Machine-learning estimates, not calculations

{"formula": "Cmcm HfSi2(010) on I4/mmm Gd2BiO2(103)", "xc": "ML-r2SCAN+rVV10", "interfacial work of separation [J/m²]": 2.1}
{"formula": "hexagonal Mo2GaC(10-10) on a cubic Ir(110) substrate", "xc": "ML-r2SCAN+rVV10", "interfacial work of separation [J/m²]": 3.5}
{"formula": "hexagonal Ti(10-11) on a bcc V(100) substrate", "xc": "ML-r2SCAN+rVV10", "interfacial work of separation [J/m²]": 4.4}
{"formula": "Ba(110)/rutile-type RuO2(101)", "xc": "ML-r2SCAN+rVV10", "remark": "this method has passed no lab check, and failed one on pairs that react", "interfacial work of separation [J/m²]": 2.7}
{"formula": "hexagonal ScB2(0001) on a monoclinic SrGa4O7(100) substrate", "xc": "ML-r2SCAN+rVV10", "remark": "this method failed a lab check: work of separation", "interfacial work of separation [J/m²]": 3.8}
{"formula": "Fm-3m K2S(111) on P-31m SrSb2O6(11-20)", "xc": "ML-r2SCAN+rVV10", "interfacial work of separation [J/m²]": 0.9}
{"formula": "monoclinic MoO2(10-1) on a hexagonal Ti3Se4(10-10) substrate", "xc": "ML-r2SCAN+rVV10", "interfacial work of separation [J/m²]": 1.8}
{"formula": "orthorhombic BaZnOS(110) on a tetragonal HgCdTe2(100) [zincblende (110)] substrate", "xc": "ML-r2SCAN+rVV10", "interfacial work of separation [J/m²]": 0.9}
{"formula": "Pm-3m ZrRu(110) on Fm-3m Ni(100)", "xc": "ML-r2SCAN+rVV10", "interfacial work of separation [J/m²]": 4.5}
{"formula": "fcc Cu(100) on a hexagonal BaAgSb(0001) substrate", "xc": "ML-r2SCAN+rVV10", "remark": "this method failed a lab check: work of separation", "interfacial work of separation [J/m²]": 0.8}
{"formula": "Li(110) on ZrSiO4(101) (zircon structure)", "xc": "ML-r2SCAN+rVV10", "remark": "this method failed a lab check: a work of adhesion's change between two substrates", "interfacial work of separation [J/m²]": 1.9}
{"formula": "tetragonal Sr2ZnN2(110) on a tetragonal Sr4P2O(001) substrate", "xc": "ML-r2SCAN+rVV10", "interfacial work of separation [J/m²]": 1.1}
{"formula": "orthorhombic Pd3B(110) on a tetragonal SnO2(100) substrate", "xc": "ML-r2SCAN+rVV10", "remark": "this method failed a lab check: work of separation", "interfacial work of separation [J/m²]": 1.8}
{"formula": "rhombohedral Ti8C5(01-12) on a tetragonal TiAlN2(110) [rock salt (100)] substrate", "xc": "ML-r2SCAN+rVV10", "interfacial work of separation [J/m²]": 4.3}
{"formula": "orthorhombic TiGe2(010) on a pyrite-type PdAs2(111) substrate", "xc": "ML-r2SCAN+rVV10", "interfacial work of separation [J/m²]": 2.1}
{"formula": "hexagonal CuAlO2(11-20) on a wurtzite-derived Zn2PN3(100) substrate", "xc": "ML-r2SCAN+rVV10", "interfacial work of separation [J/m²]": 1.7}
{"formula": "tetragonal Mn2Au(001) on a HfO2(001) [Pbca] substrate", "xc": "ML-r2SCAN+rVV10", "remark": "this method failed a lab check: work of separation", "interfacial work of separation [J/m²]": 1.7}
{"formula": "orthorhombic SrSn(010) on a γ-Li3PO4(100) substrate", "xc": "ML-r2SCAN+rVV10", "remark": "this method failed a lab check: work of separation", "interfacial work of separation [J/m²]": 0.7}
{"formula": "P63/mmc Lu(10-11) on C2/m TiO(201)", "xc": "ML-r2SCAN+rVV10", "interfacial work of separation [J/m²]": 2.6}
{"formula": "I-42d CuGaS2(101) on Pm-3m Ca3PN(110)", "xc": "ML-r2SCAN+rVV10", "interfacial work of separation [J/m²]": 1.2}
{"formula": "cubic Sr3SnO(100) on a hexagonal LaSeF(0001) substrate", "xc": "ML-r2SCAN+rVV10", "remark": "this method failed a lab check: work of separation", "interfacial work of separation [J/m²]": 1.1}
{"formula": "Fm-3m Rh(111) on Pm-3m ErMg(100)", "xc": "ML-r2SCAN+rVV10", "interfacial work of separation [J/m²]": 4.4}
{"formula": "orthorhombic Cu2GeTe3(010) on a WC-type MoP(0001) substrate", "xc": "ML-r2SCAN+rVV10", "interfacial work of separation [J/m²]": 2.7}
{"formula": "tetragonal Tb2O2Te(103) on a cubic AlAs(110) substrate", "xc": "ML-r2SCAN+rVV10", "interfacial work of separation [J/m²]": 0.9}